# Surrogate-model predictions (not first-principles results)

Crystal & Space group & Case & Functional & Remark & Result \\
\hline
TiN(001) on Si3N4(10−10) (β-silicon nitride structure) & - & - & ML-r²SCAN+rVV10 & this method failed a lab check & reversible work per unit area to separate the interface into two free surfaces 2.0 J m-2 \\
MgPt2ZnGa & C2/m & - & ML-r2SCAN & - & Drude plasma frequency 6.0 eV \\
interface of β-Al₁.₅Ga₀.₅O₃ with β-Al₁.₂₅In₀.₅Ga₀.₂₅O₃ (substrate: β-Ga₂O₃(010)) & - & - & an ML model of a dielectric-dependent hybrid with spin–orbit coupling & this method failed a lab check & VBO (β-Al₁.₅Ga₀.₅O₃ − β-Al₁.₂₅In₀.₅Ga₀.₂₅O₃) 0.0 eV \\
Hf₂MnZnO₆ & Pnma & Znᵢ diffusion, ion charge: 2, path: the easiest & ML-r²SCAN on a learned potential's paths & - & migration energy barrier 0.8 eV \\
Sr₂AuP₂ & C2/m & (110) facet & ML-r²SCAN+rVV10 & - & E_surf 0.9 J m-2 \\
La3Si3Cl2 & C2/m & - & ML-r²SCAN+rVV10 & - & Drude plasma frequency 2.0 eV \\
amorphous silicon titanium yttrium oxide (Ti/(Si+Ti+Y) = 0.36, Y/(Si+Ti+Y) = 0.06) & - & - & an ML model of a learned potential & - & dens. 2.9 g/cm^3 \\
TiC(100)/ML GeSe junction & - & - & ML-r²SCAN+rVV10 & - & unrelaxed W_sep 0.9 J m-2 \\
crystalline TaBaC2 on amorphous ZrO2 with 4.5 O/nm² between them & - & - & ML-r2SCAN & a learned potential made the glass & rigid work of separation 3.0 J m-2 \\
LiO(101̄0)/GaAs(110) heterostructure & - & - & ML-r²SCAN+rVV10 with HSE06 band edges & - & VBO (LiO − GaAs) 0.1 eV \\
Sc₅ZrRu₆ & Immm & neutral Zr monovacancy, Zr-rich & ML-r2SCAN & - & energy of formation 5.0 eV \\
Hf2C & I-4m2 & neutral C vacancy, C-rich & ML-r2SCAN & - & energy of formation 2.9 eV \\
ScN(100)/AlN(112̄0) heterostructure & - & - & ML-r²SCAN+rVV10 with HSE06 band edges & - & VBO (ScN − AlN) 1.5 eV \\
Ti₃SI₃Cl₄ & P3m1 & - & ML-HSE06 & - & estimated E_g 1.9 eV \\
interface of BiScO₃ with La₀.₅Bi₀.₅Al₀.₂₅Sc₀.₇₅O₃ (substrate: LSAT(001)) & - & - & an ML model of a dielectric-dependent hybrid with spin–orbit coupling & this method failed a lab check & VBO (BiScO₃ − La₀.₅Bi₀.₅Al₀.₂₅Sc₀.₇₅O₃) 0.2 eV \\
Ga₂AsSb(110) contacted by TiB₂ & - & - & ML-r²SCAN with HSE06 band edges & this method failed a lab check & n-type Schottky barrier 0.0 eV \\